Estimated by a model fitted to DFT

Within surrogate r2SCAN+rVV10, a B2 VTc (110)/orthorhombic ZrGe2 (001) stack is found to have a work of separation of 3.44 J/m². Within surrogate r2SCAN+rVV10, a monoclinic Pt3Si (11-1)/rock-salt LiF (100) stack (remark: this method failed a lab check: work of separation) is found to have a work of separation of 0.39 J/m². Im-3m Ta(100) on P63/mmc Mg(10-11) was studied in surrogate r2SCAN+rVV10, where its work of separation equals 2.44 J/m². Within surrogate r2SCAN+rVV10, Pm-3m SmRh(100) on R-3m Pt3Te4(0001) is found to have a work of separation of 2.13 J/m².